Predictions of a model fitted to DFT (not first-principles results):

Formula	Symmetry	Case	Functional	Remark	Result
NiTa on amorphous Al2O3	-	-	ML-r2SCAN meta-GGA	a learned potential made the glass	unrelaxed work of separation 2.4 J/m²
Fm-3m Al(111) on P42/mnm Ti2N(110)	-	-	ML-r²SCAN+rVV10	this method failed a lab check	work of separation 3.5 J/m²
Sr₂GeO₄	Fd3̄m	Sr vacancy diffusion, ion charge: 2, path: the easiest	ML-r²SCAN on a learned potential's paths	-	migration barrier 0.9 eV
Mg8Te7Se	F-43m	O on Te's site, in the growth that favours it most	ML-r²SCAN+rVV10 with HSE06 band edges	further charges may be stable	formation energy with Fermi level in mid gap 1.9 eV